Learned estimates of DFT results for materials that may not exist (not first-principles results):

With ML-DFT-r2SCAN, we obtain for a dilute Fe solute in Ag (Fm-3m) a dissolution energy from the elemental solute of 1.23 eV.
With ML-DFT-HSE06, we obtain for NbTlH₁₃S₄N₁₃ (Imm2, #44) an estimated electronic band gap of 2.98 eV.
Calculations on interstitial Fe in MgCdFe₂Te₄ (P3̄m1, #164) with ML-DFT-HSE06 (remark: further charges may be stable) yield an E(+1/0) - E_VBM of 0.91 eV.
With ML-r²SCAN+rVV10, we obtain for Pnma Fe3C(010) on Fm-3m NaI(100) (remark: this method failed a lab check) a work of separation (WoS) of 0.72 J/m².
With ML-HSE06 + SOC, we obtain for an AlₓGa₁₋ₓP (x = 0.1875)/AlAs₁₋ₓPₓ (x = 0.5) heterostructure on GaP(001) (remark: this method failed a lab check) a VBM of Al₀.₁₈₇₅Ga₀.₈₁₂₅P relative to AlAs₀.₅P₀.₅ of 0.08 eV.
Calculations on ZrIrPtZn (I4̄m2, #119) with ML-DFT-r2SCAN yield an estimated electronic band gap of 0.00 eV.
With ML-DFT-r2SCAN, we obtain for crystalline Ta3Al on amorphous ZrO2 with 4.5 O/nm² between them (remark: a learned potential made the glass) an ideal work of separation with unrelaxed surfaces of 3.37 J/m².
With ML-r²SCAN+rVV10 with HSE06 band edges, we obtain for C replacing Te in MgTe₂ (Pa3̄, #205) (in the growth limit that most favours this defect) (remark: further charges may be stable) a formation energy for E_F in the middle of the band gap of 4.37 eV.
With ML-r²SCAN+rVV10 with HSE06 band edges, we obtain for rhombohedral antimony telluride (0001) on a β-ZrMo₂O₈(201̄) substrate a VBM of Sb₂Te₃ relative to ZrMo₂O₈ of 3.94 eV.
With ML-DFT-r2SCAN, we obtain for SrCa₂BN₃ (P4/mmm, #123) a direction-averaged coefficient of linear thermal expansion (CLTE) at 300 K of 13.5 ×10⁻⁶ K⁻¹.
With ML-DFT-r2SCAN, we obtain for an Y₂In/AlGaN₂(0001) Schottky contact an interfacial energy per unit area (γ_int) of -0.10 J/m².
Calculations on an IrSn₂/3C-SiC(001) Schottky contact with ML-r²SCAN with HSE06 band edges (remark: this method failed a lab check) yield an n-type barrier height of 0.75 eV.
With ML-r²SCAN+U and HSE06, we obtain for SrVRb₂O₇ (Cmcm, #63) a high-frequency dielectric constant ε_∞ of 2.66.
With ML-r²SCAN+rVV10, we obtain for the trigonal magnesium iodide (0001)/cubic calcium fluoride (111) interface (remark: this method failed a lab check) a work of separation (WoS) of 0.19 J/m².
Calculations on a β-(AlₓIn₁₋ₓ)₂O₃ (x = 0.75)/β-Ga₂O₃ heterostructure on β-Al₀.₂₅Ga₁.₇₅O₃(2̄01) with an ML model of a dielectric-dependent hybrid + SOC (remark: this method failed a lab check) yield a VBM of β-Al₁.₅In₀.₅O₃ relative to β-Ga₂O₃ of -0.03 eV.
Calculations on Ba5Sr2 (C2/m) with ML-DFT-r2SCAN yield a Drude plasma energy ħΩ_p of 1.42 eV.
With ML-r²SCAN+U and HSE06, we obtain for CaSr(AsO₄)(OH) (P2₁2₁2₁, #19) an ε(0) of 9.7.
With ML-DFT-r2SCAN, we obtain for Y₂Fe₂Co₃C₄ (Fmmm, #69) a modulus of rigidity (G) of 105 GPa.
With ML-r²SCAN+rVV10, we obtain for single-layer WSi₂N₄ in contact with Td-MoTe₂ a work of separation without relaxation of 0.27 J/m².
With ML-r²SCAN+rVV10 with HSE06 band edges, we obtain for cubic strontium fluoride (111) on a monoclinic Al₂Ge₂O₇(100) substrate a VBM of SrF₂ relative to Al₂Ge₂O₇ of -1.65 eV.
Calculations on Co in dilute solid solution in ω-Hf with ML-DFT-r2SCAN yield a dissolution energy from the elemental solute of 0.99 eV.
With ML-r²SCAN+rVV10 with HSE06 band edges, we obtain for rhombohedral gallium oxide (0001) on a nitrogen(111) (Fd3̄m) substrate a VBM of Ga₂O₃ relative to N of 1.61 eV.
Calculations on a β-Al₁.₂₅In₀.₅Ga₀.₂₅O₃/β-AlₓIn₁₋ₓGaO₃ (x = 0.75) heterostructure on β-Al₀.₂₅Ga₁.₇₅O₃(010) with an ML model of a dielectric-dependent hybrid + SOC (remark: this method failed a lab check) yield a CBM of β-Al₀.₇₅In₀.₂₅GaO₃ relative to β-Al₁.₂₅In₀.₅Ga₀.₂₅O₃ of 0.14 eV.
With ML-r²SCAN+U, we obtain for MgTa2O6 (P-31m) a B_0 of 143 GPa.
Calculations on silicon-antimony-tellurium glass (5 at.% Si, 16 at.% Sb and 79 at.% Te) with ML-r²SCAN+D3 (remark: a learned potential made the glass) yield an estimated energy gap excluding band tails of 0.89 eV.
With ML-DFT-r2SCAN, we obtain for amorphous SiO2/HfO2 with an oxide layer of 75% Ti and 25% Rb (remark: a learned potential made the glass; this method failed a lab check; the HfO2 is largely crystalline) a threshold voltage shift of -0.692 V.
With ML-DFT-r2SCAN, we obtain for ScTa(AsO4)2(SO4) (Cc) an ion-clamped dielectric constant (r²SCAN) of 3.06.
With ML-DFT-r2SCAN, we obtain for (Zn₀.₈₁Mg₀.₁₉)O glass (remark: a learned potential made the glass) a ΔE_form of -1.82 eV/atom.
With ML-HSE06 on a learned potential's paths, we obtain for F vacancy migration in apatite-type Ba₅(PO₄)₃F (ion charge: -1, path: the easiest) an activation energy for migration of 0.45 eV.
With ML-r²SCAN+rVV10, we obtain for PbSn3Se4 (Cmmm) a formation energy of -0.49 eV/atom.
With ML-DFT-HSE06, we obtain for B₃AlN₄ (P4̄3m, #215) an estimated electronic band gap of 5.08 eV.
Calculations on O44H26 (P-1) with ML-r²SCAN+rVV10 yield an average electron effective mass of 13.6 mₑ.